# Approximate values from a learned model for known or invented materials (not calculations)

ML-r²SCAN predicts that Sc3Rh2Fe4 [Pbam] has an unscreened free-carrier plasma energy ħω_p of 2.7 eV.
ML-r²SCAN predicts that HfAl2Fe2NiBi2 [#8] has an unscreened free-carrier plasma energy ħω_p of 2.2 eV.
ML-r²SCAN gives NiZr6N4 [Cmcm] an unscreened free-carrier plasma energy ħω_p of 3.3 eV.
ML-r²SCAN predicts that Y11Mg9Co4 [#65] has an unscreened free-carrier plasma energy ħω_p of 2.0 eV.
ML-r²SCAN predicts that Al2Nb3Ru [#194] has an unscreened free-carrier plasma energy ħω_p of 3.3 eV.
ML-r²SCAN predicts that Y2Pt4ZnAs3 [#115] has an unscreened free-carrier plasma energy ħω_p of 4.0 eV.
ML-r²SCAN predicts that MgZn12Tb3 [#123] has an unscreened free-carrier plasma energy ħω_p of 5.2 eV.
ML-r²SCAN gives La4ZrSn3 [#140] an unscreened free-carrier plasma energy ħω_p of 2.0 eV.
ML-r²SCAN gives La2ZrRh3As4 [#115] an unscreened free-carrier plasma energy ħω_p of 2.8 eV.
ML-r²SCAN gives Nb6MnAu [#200] an unscreened free-carrier plasma energy ħω_p of 3.1 eV.
ML-r²SCAN gives YAg2AsCu4 [#8] an unscreened free-carrier plasma energy ħω_p of 3.8 eV.
ML-r²SCAN predicts that Mn12CrFe3Ge8 [#72] has an unscreened free-carrier plasma energy ħω_p of 2.3 eV.